Estimates, from a fitted model

Columns: ML-estimated elastic constant C13 [GPa]; ML-estimated thermal conductivity κ [W/(m K)]; ML-estimated bulk modulus K [GPa]; ML-estimated characteristic Debye temperature [kelvin]
Sr(LiO)2 42.6 6.4 80 550
Sn0.5Al0.5O2 150 18 222 657
Sr3ScFeO6 68 2.8 131 459
AlIr3 [P6_3/mmc, no. 194] 216 20 300 306
BaYF 21.0 5.2 30.3 186
Cr3Sn 43.5 6.4 118 401
Eu5P3O12F 68 2.3 93 381
YRe5Br 107 9 176 235